1. Ca3TeO6 (P21/c), F on O's site: ML-HSE06 (remark: further charges may be stable) ε(+/0) − E_v 3.96 eV
2. AlW4Se8 (No. 216), antisite W on the Se sublattice (W(Se)): ML-HSE06 (remark: further charges may be stable) ε(+/0) − E_v 0.54 eV
3. In2GaAlS6 (No. 15), antisite Al on the S sublattice (Al(S)): ML-HSE06 (remark: further charges may be stable) ε(+/0) − E_v 2.05 eV
4. aluminium nitride (No. 186), Ca dopant on an Al site (Ca(Al)): ML-r²SCAN (remark: further charges may be stable) ε(+/0) − E_v 0.38 eV
5. MgZnSn2As4 (No. 82), Cr dopant on a Zn site (Cr(Zn)): ML-HSE06 (remark: further charges may be stable) ε(+/0) − E_v 0.20 eV
6. Ba4Te3S (Pmn21), Te on Ba's site: ML-r2SCAN+rVV10 with HSE06 band edges (remark: further charges may be stable) ε(+/0) − E_v 0.60 eV
7. Ba2Ge (Pnma), Sb on Ge's site: ML-HSE06 (remark: further charges may be stable) ε(+/0) − E_v 0.31 eV
8. NaPbB5O9 (No. 14), Mg dopant on a Na site (Mg(Na)): ML-r2SCAN with HSE06 band edges (remark: further charges may be stable) ε(+/0) − E_v 4.49 eV
9. HfTiO4 (P21), Ti vacancy: ML-HSE06 (remark: further charges may be stable) ε(+/0) − E_v 1.15 eV
10. AIS (No. 122), Sc dopant on an Ag site (Sc(Ag)): ML-r2SCAN with HSE06 band edges (remark: further charges may be stable) ε(+/0) − E_v 1.43 eV
11. Ag2ZnSiO4 (No. 82), antisite Si on the Zn sublattice (Si(Zn)): ML-HSE06 (remark: further charges may be stable) ε(+/0) − E_v 2.02 eV
12. AgPbVO4 (No. 62), antisite Ag on the Pb sublattice (Ag(Pb)): ML-DD-RSH-CAM (remark: further charges may be stable) ε(+/0) − E_v 0.72 eV